Rough figures, taken from calculations and perturbed at random

approximate HSE06 run on wurtzite GaN, complex of a C_N substitution and Ca replacing a Ga atom finished: energy of the -1/-2 transition above the valence band top = 2.63 eV